Surrogate-model predictions for materials that may not exist (not first-principles results).

formula & symmetry & system & functional & change in total supercell magnetisation on introducing a vacancy [Bohr magnetons] \\
\hline
HfPt2Cu & Pmmn & neutral Pt vacancy & ML-r2SCAN & 0.000 \\